Estimates, from a fitted model

Each compound, then its ML-estimated thermal conductivity λ [W/(m K)]
ScSbO$_4$: 28.2
Y2Mo2O9: 3.88
YbCu2Sb2: 15.8
Ca$_3$GeTe$_4$: 1.11
In$_5$Bi$_3$O$_{12}$: 2.83
SrBiMoO: 2.82
Sr2YBiO5: 1.46
As$_4$Te$_3$: 1.12